RbEuGeS4, ML-estimated volume per atom: 26.3 Å³ (RT)
In the case of monoclinic NaLiCd₂S₂O₇ (P2₁/c), the room-temperature ML-estimated mean atomic volume is 13.41 Å³ per atom.
NaAgP₂O₆ datasheet
ML-estimated volume per atom (typ.): 13.0 Å³ per atom
The tabulated ML-estimated volume per atom of CaC₁.₆N₀.₄ is 15.7 Å³.